# Values estimated by a neural network for possibly hypothetical materials (not calculations)

With ML-HSE06 with spin–orbit coupling, we obtain for GaAs/GaAs0.4375P0.5625 on InAs(001) (remark: this method failed a lab check) a VBO (first layer − the second layer) of 0.10 eV.

With ML-r²SCAN with HSE06 band edges, we obtain for a hydrogen interstitial defect (H(i)) in BiDyPd (F-43m) (growth conditions giving the lowest defect formation energy) (remark: further charges may be stable) a formation energy for E_F in the middle of the band gap of 1.45 eV.